Calculated results with some random noise added

| Formula | Symmetry | Case | Theory | Remark | Result |
|---|---|---|---|---|---|
| AlN | - | pair made of a carbon-on-nitrogen substitution and an yttrium-on-aluminum substitution | approximate HSE06 hybrid DFT | - | binding energy of the complex for (C_N–Y_Al)⁰ from C_N⁰ + Y_Al⁰ (energy released on pairing) 0.22 eV |
| zinc-blende ZnSe | F-43m | Cl on Se's site next to In on Zn's site | approximate HSE06 hybrid DFT | - | binding energy of the complex for EF at the VBM (energy released on pairing) -0.5 eV |
| monoclinic Ga₂O₃ | - | pair made of a chlorine-on-oxygen substitution and a sulfur-on-oxygen substitution | approximate HSE06 hybrid DFT | - | binding energy of the complex for (Cl_O–S_O)³⁺ from Cl_O⁺ + S_O²⁺ (energy released on pairing) -0.67 eV |
| alpha-Al₂O₃ | - | pair made of a lanthanum-on-aluminum substitution and a zirconium-on-aluminum substitution | approximate HSE06 hybrid DFT | - | binding energy of the complex for neutral pair from neutral constituents (energy released on pairing) 0.01 eV |
| 4H-SiC | - | pair made of a nitrogen-on-carbon substitution and a sulfur-on-carbon substitution | approximate HSE06 hybrid DFT | - | binding energy of the complex for (N_C–S_C)³⁺ from N_C⁺ + S_C²⁺ (energy released on pairing) -0.52 eV |
| HfZrO₄ | Pc, monoclinic | pair made of hydrogen in an interstitial position and the oxygen self-interstitial, ordered alloy | approximate HSE06 hybrid DFT | - | binding energy of the complex for neutral pair from neutral constituents (energy released on pairing) 2.45 eV |
| 2H-WSe₂ | - | pair made of a chlorine-on-selenium substitution and a selenium vacancy | approximate HSE06 hybrid DFT | - | binding energy of the complex for EF at the CBM (energy released on pairing) 0.69 eV |
| wurtzite GaN | P63mc | Al on Ga's site next to interstitial F | approximate HSE06 hybrid DFT | Al_Ga–F_i can rearrange into a lower defect; F_i can rearrange into a lower defect | binding energy of the complex for neutral pair from neutral constituents (energy released on pairing) 0.52 eV |
| monoclinic HfO₂ | P2₁/c, monoclinic | pair made of a zirconium-on-hafnium substitution and copper in an interstitial position | approximate HSE06 hybrid DFT | - | binding energy of the complex for (Zr_Hf–Cuᵢ)³⁺ from Zr_Hf⁰ + Cuᵢ³⁺ (energy released on pairing) 0.31 eV |
| monoclinic ZrO₂ | - | pair made of a niobium-on-zirconium substitution and a zirconium vacancy | approximate HSE06 hybrid DFT | v_Zr can rearrange into a lower defect | binding energy of the complex for EF at midgap (energy released on pairing) 1.1 eV |
| diamond-cubic Ge | Fd-3m | N on Ge's site next to interstitial H | approximate HSE06 hybrid DFT | - | binding energy of the complex for EF at the VBM (energy released on pairing) 1.6 eV |
| zircon-type HfSiO₄ | - | pair made of a nitrogen-on-oxygen substitution and an oxygen vacancy | approximate HSE06 hybrid DFT | - | binding energy of the complex for (N_O–V_O)³⁻ from N_O⁻ + V_O²⁻ (energy released on pairing) -0.61 eV |
| c-BAs | - | pair made of a beryllium-on-boron substitution and a boron vacancy | approximate HSE06 hybrid DFT | - | binding energy of the complex for (Be_B–V_B)³⁻ from Be_B⁻ + V_B²⁻ (energy released on pairing) -0.42 eV |
| MgO | - | pair made of an aluminum-on-magnesium substitution and a lithium-on-magnesium substitution | approximate HSE06 hybrid DFT | - | binding energy of the complex for (Al_Mg–Li_Mg)⁺ from Al_Mg⁺ + Li_Mg⁰ (energy released on pairing) 0.1 eV |
| cubic Y2O3 | Ia-3 | Zr on Y's site next to a vacancy of O | approximate HSE06 hybrid DFT | - | binding energy of the complex for EF at midgap (energy released on pairing) -0.26 eV |
| diamond (C) | - | pair made of a magnesium substitutional and a tin substitutional | approximate HSE06 hybrid DFT | - | binding energy of the complex for (Mg_C–Sn_C)⁺ from Mg_C⁺ + Sn_C⁰ (energy released on pairing) 4.75 eV |